Q: What does ML-r²SCAN with HSE06 band edges give for a Hg-on-Se antisite in HgMgSe2 in Pna21 (remark: further charges may be stable)?
A: The transition level ε(0/−) measured from the VBM is 1.90 eV.

Q: What does ML-DD-RSH-CAM give for Li substituting for Ca in Ca2HfO4 in Pbam (remark: further charges may be stable)?
A: The transition level ε(0/−) measured from the VBM is 1.88 eV.

Q: What does ML-HSE06 give for N substituting for O in Lu3CoO6 in Cmc21 (remark: further charges may be stable)?
A: The transition level ε(0/−) measured from the VBM is 1.85 eV.

Task: estimate the ML-HSE06 result for Nb substituting for Hf in Hf3O3N2 in Cm (remark: further charges may be stable).
Answer: transition level ε(0/−) measured from the VBM 3.49 eV

Task: estimate the ML-HSE06 result for Ca substituting for Rb in Rb2Al2Sb2O7 in P-3m1 (remark: further charges may be stable).
Answer: transition level ε(0/−) measured from the VBM 4.21 eV

Task: estimate the ML-r²SCAN with HSE06 band edges result for a vacancy on the S sublattice in Cu2SnVS4 in Pmn21 (remark: further charges may be stable).
Answer: transition level ε(0/−) measured from the VBM 0.93 eV

Task: estimate the ML-HSE06 result for Li on Zn's site in ZnSe in F-43m (remark: further charges may be stable).
Answer: transition level ε(0/−) measured from the VBM 0.08 eV

Q: What does ML-r²SCAN+rVV10 with HSE06 band edges give for K substituting for Ba in BaMg5Bi4 in P-3m1 (remark: further charges may be stable)?
A: The transition level ε(0/−) measured from the VBM is 0.01 eV.

Q: What does ML-r²SCAN with HSE06 band edges give for Mg on Zn's site in Zn4SeS3 in R3m (remark: further charges may be stable)?
A: The transition level ε(0/−) measured from the VBM is 3.07 eV.

Q: What does ML-r²SCAN+rVV10 with HSE06 band edges give for Se on Cd's site in Cd3TeSe2 in Cc (remark: further charges may be stable)?
A: The transition level ε(0/−) measured from the VBM is 1.33 eV.

Q: What does ML-r²SCAN+rVV10 with HSE06 band edges give for a H interstitial in RbBSe3 in P21/c (remark: further charges may be stable)?
A: The transition level ε(0/−) measured from the VBM is 0.86 eV.

Q: What does ML-HSE06 give for Sb substituting for Ge in Cd2GeSiP4 in I-4 (remark: further charges may be stable)?
A: The transition level ε(0/−) measured from the VBM is 1.81 eV.

Q: What does ML-DD-RSH-CAM give for a vacancy on the S sublattice in IrGaS in P21/c (remark: further charges may be stable)?
A: The transition level ε(0/−) measured from the VBM is 0.66 eV.

Task: estimate the ML-r²SCAN with HSE06 band edges result for Ni on Zn's site in SrCaZnP2 in Cmc21 (remark: further charges may be stable).
Answer: transition level ε(0/−) measured from the VBM 0.56 eV

Q: What does ML-r²SCAN with HSE06 band edges give for C substituting for O in CsSb(PO4)2 in P-3 (remark: further charges may be stable)?
A: The transition level ε(0/−) measured from the VBM is 3.56 eV.

Q: What does ML-r²SCAN+rVV10 with HSE06 band edges give for Nb substituting for Zr in zirconium disulphide in P-3m1 (remark: further charges may be stable)?
A: The transition level ε(0/−) measured from the VBM is 1.45 eV.

Q: What does ML-DD-RSH-CAM give for a H interstitial in Ge4Se9 in Pca21 (remark: further charges may be stable)?
A: The transition level ε(0/−) measured from the VBM is 1.88 eV.

Task: estimate the ML-r²SCAN+rVV10 with HSE06 band edges result for Sc on Cd's site in MgCd4Te5 in I-4m2 (remark: further charges may be stable).
Answer: transition level ε(0/−) measured from the VBM 2.08 eV

Task: estimate the ML-DD-RSH-CAM result for a vacancy on the Cs sublattice in CsAuNpTe3 in Cmcm (remark: further charges may be stable).
Answer: transition level ε(0/−) measured from the VBM 0.06 eV

Q: What does ML-HSE06 give for a Cs-on-Te antisite in CsLuMgTe3 in Cmcm (remark: further charges may be stable)?
A: The transition level ε(0/−) measured from the VBM is 2.07 eV.

Q: What does ML-DD-RSH-CAM give for a vacancy on the O sublattice in CaSr2InO4F in I4/mcm (remark: further charges may be stable)?
A: The transition level ε(0/−) measured from the VBM is 5.55 eV.

Task: estimate the ML-HSE06 result for Cl substituting for S in silicon(IV) sulfide in P21/c (remark: further charges may be stable).
Answer: transition level ε(0/−) measured from the VBM 2.95 eV

Q: What does ML-DD-RSH-CAM give for Sn substituting for In in Cu2InAlS4 in I-4 (remark: further charges may be stable)?
A: The transition level ε(0/−) measured from the VBM is 2.25 eV.

Q: What does ML-r²SCAN+rVV10 with HSE06 band edges give for a Hg-on-Al antisite in TlHgAlSe4 in Imma (remark: further charges may be stable)?
A: The transition level ε(0/−) measured from the VBM is 0.13 eV.